Wherever a method is named below, the value is a machine-learned estimate of what it would give, not a calculation or measurement. Some random noise has been added.

Method: ML-predicted r2SCAN+rVV10; property: relaxed separation work (lower of the values for leaving the impurity on the film or on the substrate); structure: a film of Ti(0001) on Bi2O3(-101) (bismite structure) with 10.7 atoms of B per square nanometre at the interface (remark: this method failed a lab check: a work of adhesion's change between two substrates); value: 3.3 J/m².
Our ML-predicted r2SCAN estimate of the interfacial segregation energy (energy at the preferred interface site, taking the semiconductor interior as zero) for an interstitial Hf atom at the interface that Si(111) forms with In (remark: an idealized interface) is about -0.8 eV.
For the interstitial binding energy (relative to the existing neutral cluster and a distant neutral interstitial, positive if bound) for the defect in germanium made by adding an interstitial Ru atom to the vacancy-centred BeV cluster, the ML-predicted HSE06 value is 3.66 eV.
What does ML-predicted HSE06 give for the neutral-pair binding energy of one Ga atom in place of a host Te atom paired with a single Al adatom at nearest-neighbour distance in monolayer MoTe2? 1.45 eV.
What does ML-predicted HSE06 give for the neutral-pair binding energy (positive when the pair is more stable than its separate neutral parts) of the nearest-neighbour pair of the Fe_In substitutional defect and C on the In sublattice in zinc-blende InP? 0.3 eV.
In ML-predicted r2SCAN+rVV10, the work of separation associated with a film of Ti(0001) on SnO2(110) (rutile structure) with Ti at a dose of 2.3e14 cm^-2 at the interface (remark: this method failed a lab check: a work of adhesion's change between two substrates) is about 6.44 J/m².
For the segregation energy (energy change on moving the dopant from inside the semiconductor to its most stable interface site) of Zn on a host lattice site at the boundary between Si(001) and a film of Ni (remark: an idealized interface), ML-predicted r2SCAN yields about -1.78 eV.
The ML-predicted HSE06 result for the binding energy of the nearest-neighbour configuration of an interstitial Ni atom and substitutional Ba on the La site in rhombohedral LaAlO3 (remark: all defects neutral) is 4.10 eV.
Going by ML-predicted HSE06, the neutral-state binding energy for bixbyite In2O3 containing a single B atom replacing In and vanadium at a site normally held by In as nearest neighbours should be about 1.0 eV.
This section concerns Ta2C(01-12) (anti-CdI2 structure) coated with NiAl(110), with O at 2/3 monolayer coverage at the boundary (remark: not checked against measurements), whose relaxed work of adhesion in ML-predicted r2SCAN is 0.98 J/m2.
For the best-site segregation energy (interface minus semiconductor interior) of substitutional Al on the Si site at the interface of SiGe(110) with an overlayer of V5Si3 (relaxed from COD 1539602) (remark: an idealized interface), ML-predicted r2SCAN yields about -0.9 eV.
If ML-predicted r2SCAN+rVV10 is used for the Au(111)-on-V-ended SrVO3(001) (cubic perovskite structure) interface carrying 0.33 ML of O (remark: this method has passed no lab check, and failed one on pairs that react), the resulting relaxed work of separation (impurity left on the energetically preferred surface) is 0.6 J/m².
System: the interface between V(110) and LiTaO3(10-10) (lithium niobate structure) containing 5.7 atoms of C per square nanometre (remark: this method failed a lab check: a work of adhesion's change between two substrates); functional: ML-predicted r2SCAN+rVV10; relaxed adhesion energy (work per area to split the interface, minimized over which surface keeps the impurity): 1.66 J/m².
Estimated segregation energy (dopant energy at the best interface site minus that inside the semiconductor) for interstitial H at the buried interface of Nb3Au2-covered SiGe(110) (remark: an idealized interface) (ML-predicted r2SCAN): -1.5 eV.
Evaluating the energy of segregation (dopant at the optimal interface site minus dopant in the semiconductor) for As on the Ge sublattice at the Ge(001) face beneath a layer of Ru (remark: an idealized interface) with ML-predicted r2SCAN gives about -1.5 eV.
The ML-predicted r2SCAN bulk-to-interface transfer energy (dopant energy at the best interface site minus that in the semiconductor) for one Cl atom in an interstitial position located at the Ge(110)/Tl boundary (remark: an idealized interface) is -3.9 eV.
Turning to the first-neighbour pair formed by the Cu interstitial and interstitial N in rutile SnO2, the ML-predicted HSE06 binding energy (neutral pair relative to its separate neutral parts, positive if bound) amounts to about 2.3 eV.
